A fitted model's guesses for possibly hypothetical materials (not simulated directly):

Calculations on Al0.0625Ga0.9375As0.5Sb0.5/In0.4375Al0.4375Ga0.125As0.3125P0.6875 on InP(001) with ML-HSE06 + spin-orbit coupling (remark: this method failed a lab check) yield a valence band step from the second layer to the first layer of 0.7 eV.

Calculations on the interface of GaP0.1875As0.8125 with Zn0.4375Cd0.5625S0.6875Se0.3125 (substrate: GaAs(110)) with ML-HSE06 + spin-orbit coupling (remark: this method failed a lab check) yield a valence band step from the second layer to the first layer of 1.1 eV.

Calculations on the interface of In0.4375Al0.25Ga0.3125P with Ga0.1875Al0.8125Sb (substrate: Zn0.625Cd0.375Se(001)) with ML-HSE06 + spin-orbit coupling (remark: this method failed a lab check) yield a valence band step from the second layer to the first layer of -1.1 eV.

Calculations on the interface of In0.4375Ga0.5625As0.375Sb0.625 with Ga0.875In0.125As (substrate: InAs(001)) with ML-HSE06 + spin-orbit coupling (remark: this method failed a lab check) yield a valence band step from the second layer to the first layer of 0.2 eV.

With ML-HSE06 + spin-orbit coupling, we obtain for the interface of Al0.1875Ga0.8125As0.3125Sb0.6875 with InAs (substrate: AlSb(001)) (remark: this method failed a lab check) a valence band step from the second layer to the first layer of 0.4 eV.

With ML-HSE06 + spin-orbit coupling, we obtain for the interface of InP with Al0.25Ga0.75As0.5Sb0.5 (substrate: AlAs0.5625Sb0.4375(110)) (remark: this method failed a lab check) a valence band step from the second layer to the first layer of -0.7 eV.

Calculations on the interface of Ga0.3125In0.6875P with In0.6875Ga0.3125As0.3125P0.6875 (substrate: InP(001)) with ML-HSE06 + spin-orbit coupling (remark: this method failed a lab check) yield a valence band step from the second layer to the first layer of -0.1 eV.

With ML-HSE06 + spin-orbit coupling, we obtain for the interface of In0.1875Al0.6875Ga0.125N with Ga0.875Al0.125N (substrate: Al0.6875Ga0.3125N(0001)) (remark: this method failed a lab check) a valence band step from the second layer to the first layer of -0.2 eV.

With ML-HSE06 + spin-orbit coupling, we obtain for the interface of Al0.6875In0.3125As with ZnSe (substrate: Ge(110)) (remark: this method failed a lab check) a valence band step from the second layer to the first layer of 0.8 eV.

With ML-HSE06 + spin-orbit coupling, we obtain for the interface of InP with Ga0.9375Al0.0625Sb (substrate: InP(001)) (remark: this method failed a lab check) a valence band step from the second layer to the first layer of -1.2 eV.

Calculations on the interface of In0.5625Ga0.4375As0.875Sb0.125 with Ga0.75Al0.25Sb (substrate: In0.375Al0.625As(110)) with ML-HSE06 + spin-orbit coupling (remark: this method failed a lab check) yield a valence band step from the second layer to the first layer of -0.6 eV.

With ML-HSE06 + spin-orbit coupling, we obtain for the interface of Al0.0625Ga0.9375As0.4375Sb0.5625 with In0.8125Ga0.1875As0.25P0.75 (substrate: InP(001)) (remark: this method failed a lab check) a valence band step from the second layer to the first layer of 0.7 eV.

With ML-HSE06 + spin-orbit coupling, we obtain for the interface of Al0.625In0.375Sb with Al0.125In0.875Sb (substrate: InSb(001)) (remark: this method failed a lab check) a valence band step from the second layer to the first layer of -0.1 eV.

Calculations on the interface of AlSb0.5625As0.4375 with AlSb (substrate: In0.125Al0.875Sb(001)) with ML-HSE06 + spin-orbit coupling (remark: this method failed a lab check) yield a valence band step from the second layer to the first layer of -0.1 eV.

With ML-HSE06 + spin-orbit coupling, we obtain for the interface of Al0.4375In0.5625P with GaP0.125As0.875 (substrate: GaAs(001)) (remark: this method failed a lab check) a valence band step from the second layer to the first layer of -0.7 eV.

Calculations on the interface of Ga0.1875In0.8125As with Al0.0625In0.9375P (substrate: InP(001)) with ML-HSE06 + spin-orbit coupling (remark: this method failed a lab check) yield a valence band step from the second layer to the first layer of 0.5 eV.